Surrogate-model predictions

surrogate HSE06 gives Nb substituting for Ti adjacent to a single Ca atom replacing Ti in rutile TiO2 (P42/mnm) (remark: shallow levels aren't counted) a thermodynamic -1/-2 level above the valence band of 3.24 eV.
ML-HSE06 gives Ge on Si's site next to Sb on C's site in 4H-SiC (remark: shallow levels aren't counted) a (+2/+1) level measured from the valence band maximum of 0 eV.
ML-predicted HSE06 predicts that the N_Si-Na_i pair in diamond cubic Si (remark: shallow levels aren't counted) has a +1/0 level, VBM-referenced of 0.07 eV.
estimated HSE06 gives the Zn_Ga-O_i pair in wurtzite GaN (remark: shallow levels aren't counted) a ε(-1/-3) above the valence band maximum of 3.16 eV.
estimated HSE06 predicts that the nearest-neighbour pair of Zn at a site normally held by Al and the Cu-on-Al substitution in corundum (Al2O3) (remark: shallow levels aren't counted) has a transition level above valence band (+2/+1) of 0.18 eV.
surrogate HSE06 gives one W atom in place of a host Zr atom in the first coordination shell of the B-on-Zr substitution in monoclinic ZrO2 (P21/c) (remark: shallow levels aren't counted) a ε(+3/+2) − E_V of 0.39 eV.
ML-estimated HSE06 predicts that the N-on-O substitution and the Na-on-La substitution side by side in hexagonal La2O3 (remark: shallow levels aren't counted) has a +3/+2 level, VBM-referenced of 1.61 eV.
estimated HSE06 gives a complex of interstitial Be and the Li_i defect at nearest-neighbour separation in monoclinic HfO2 (remark: shallow levels aren't counted) a ε(+3/+1) − E_V of 4.07 eV.
ML-predicted HSE06 gives F on O's site next to interstitial vanadium (V, which isn't a vacancy) in alpha-quartz GeO2 (P3121) (remark: shallow levels aren't counted) a transition level above valence band (+1/0) of 3.76 eV.
ML-estimated HSE06 gives Ba at a Si site paired with P replacing a Si atom in β-Si3N4 (remark: shallow levels aren't counted) a (+2/+1) level measured from the valence band maximum of 0.22 eV.
ML-HSE06 gives sulfur in place of one nitrogen atom paired with titanium on the silicon site in Si2N2O (Cmc21) (remark: shallow levels aren't counted) a position of the +1/0 level above the VBM of 3.21 eV.
estimated HSE06 gives the K-on-Be substitution adjacent to the B-on-Be substitution in wurtzite BeO (remark: shallow levels aren't counted) a ε(+1/0) referenced to the valence band edge of 1.47 eV.
surrogate HSE06 gives the nearest-neighbour configuration of interstitial O and Se on the O sublattice in zircon, ZrSiO4 (remark: shallow levels aren't counted) a +2/+1 thermodynamic level (from VBM) of 1.68 eV.
ML-HSE06 predicts that the nearest-neighbour pair of the Re_Zn substitutional defect and the Cu-on-Zn substitution in wurtzite ZnO (remark: shallow levels aren't counted) has a +3/+2 thermodynamic level (from VBM) of 1.05 eV.
ML-HSE06 gives a nearest-neighbor pair of a Be_i interstitial and aluminum in place of one silicon atom in low quartz (SiO2) (remark: shallow levels aren't counted) a (+1/-1) level measured from the valence band maximum of 6.19 eV.
ML-HSE06 predicts that a complex of the As-on-O substitution and the Sn monovacancy at nearest-neighbour separation in rutile SnO2 (remark: shallow levels aren't counted) has a ε(+4/+3) above the valence band maximum of 1.23 eV.
ML-predicted HSE06 predicts that one Sc atom in place of a host Al atom in the first coordination shell of a single Ti atom replacing La in rhombohedral LaAlO3 (remark: shallow levels aren't counted) has a 0/-1 ionization level above the VBM of 4.55 eV.
estimated HSE06 gives the Mg_B-Ti_B complex in BN (F-43m) (remark: shallow levels aren't counted) a transition level above valence band (0/-1) of 4.59 eV.
ML-estimated HSE06 predicts that a nearest-neighbor pair of Na in place of one W atom and La replacing a W atom in tungstenite (WS2) (P63/mmc) (remark: shallow levels aren't counted) has a transition level for -2/-3 relative to the VBM of 1.48 eV.
ML-HSE06 gives aluminum on the gallium site next to a nitrogen interstitial in zinc-blende GaAs (F-43m) (remark: shallow levels aren't counted) a transition level above valence band (+1/0) of 0.28 eV.
ML-HSE06 predicts that a complex of substitutional Ga on the S sublattice and substitutional Na on the Mo sublattice in bulk 2H-MoS2 (remark: shallow levels aren't counted) has a -1/-2 thermodynamic level (from VBM) of 1.02 eV.
estimated HSE06 predicts that a complex of substitutional Ba on the Ga sublattice and Ga replacing a Sb atom in zinc-blende GaSb (F-43m) (remark: shallow levels aren't counted) has a (-1/-2) level measured from the valence band maximum of 0.59 eV.
ML-estimated HSE06 predicts that a single Cr interstitial and an interstitial Cr atom on neighbouring sites in C (Fd-3m) (remark: shallow levels aren't counted) has a transition level above valence band (+1/0) of 3.44 eV.
ML-HSE06 predicts that Cu on Zr's site next to Ga on Hf's site in Hf0.5Zr0.5O2 in hafnia's polar orthorhombic form, with Hf and Zr in alternate (001) planes (remark: shallow levels aren't counted) has a location of ε(-2/-3) above the valence band edge of 2.03 eV.